None of the values below was calculated or measured; each is a machine-learned estimate of what the named method would yield. Some random noise has been added.

Estimated HSE06 | the Cl_O–Ge_Al pair in alpha-Al2O3 (R-3c) | binding energy (positive if they attract) (between neutral defects) | 0.5 eV
For a system consisting of carbon at an interstitial site held at a complex of one vacancy and four Ge on adjoining lattice sites in diamond cubic silicon, the estimated HSE06 trap binding energy (last interstitial only, all species neutral, positive if trapped) is about 4.94 eV.
Density functional theory with estimated r²SCAN puts the segregation energy per dopant atom for interstitial ruthenium located at the Si(110)/PdSn4 (relaxed from COD 1536196) boundary (remark: an idealized interface) at about -1.5 eV.
Next is the O_Ge-Ni_Ge complex in Ge, where estimated HSE06 puts the binding energy (positive if they attract) (between neutral defects) at 1.70 eV.
In the estimated HSE06 description of Ca on Ge's site next to interstitial Fe in diamond-cubic Ge (Fd-3m), the pair binding energy for neutral defects (positive if bound) is about 1.98 eV.
For the SnV cluster in silicon-I after capturing an extra platinum atom between lattice sites, the interstitial binding energy (relative to the existing neutral cluster and a distant neutral interstitial, positive if bound) expected from estimated HSE06 is about 4.4 eV.
With estimated r2SCAN+rVV10, the relaxed work of separation for the interface between W(110) and Sr-terminated cubic perovskite-structured SrVO3(001) containing hydrogen impurities at 1.3e15 cm⁻² (remark: this method has passed no lab check, and failed one on pairs that react) is about 0.5 J/m².
Checked the estimated r2SCAN+rVV10 relaxed work of adhesion for an interface holding boron at an areal density of 2.9 nm^-2 between Cd(0001) and B-terminated aluminium diboride-structured ZrB2(0001) (remark: this method has passed no lab check, and failed one on pairs that react) and got about 1.4 J/m².
System: an interface holding 1.4e15 nitrogen atoms per square centimetre between RuAl(110) and spinel-structured MgAl2O4(001) (remark: not checked against measurements); functional: estimated r²SCAN; work of adhesion (energy per area to part the interface into relaxed surfaces, leaving the impurity where the energy is lower): 0.2 J/m².
This section concerns one palladium atom in an interstitial position at the Si(111) face beneath a layer of IrO2 (rutile type) (remark: an idealized interface), whose energy of segregation (dopant at the optimal interface site minus dopant in the semiconductor) in estimated r²SCAN is -1.2 eV.
At the estimated HSE06 level, the cluster binding energy (isolated neutral vacancy and dopants minus the neutral cluster) for the CMg2V complex in diamond cubic Si (Fd-3m) is 4.16 eV.
The value we adopt for the estimated r²SCAN segregation energy per atom (most stable interface position minus a position inside the semiconductor) of the W_i defect sitting between the TiRh3 (relaxed from COD 1537861) film and the Si(100) surface (remark: an idealized interface) is -2.4 eV.
For a Hf–Sn defect pair (Hf_i–Sn_Si) in Si, the estimated HSE06 binding energy (positive if they attract) (between neutral defects) is about 0.81 eV.
For the Mo(110)/bixbyite-structured Sc2O3(110) interface after the addition of sulfur at 0.22 monolayer coverage (remark: this method failed a lab check: a work of adhesion's change between two substrates), the interfacial work of separation expected from estimated r2SCAN+rVV10 is 1.2 J/m².
This section concerns interstitial nickel at an interface site in the FeGe/Ge(110) stack (remark: an idealized interface), whose best-site segregation energy (interface minus semiconductor interior) in estimated r²SCAN is -1.74 eV.
We consider the N_i defect placed at the ScNi2Ga (relaxed from COD 1523490)-on-Si(100) interface (remark: an idealized interface), for which the estimated r²SCAN segregation energy (minimum dopant energy over interface sites minus its energy within the semiconductor) is -1.7 eV.
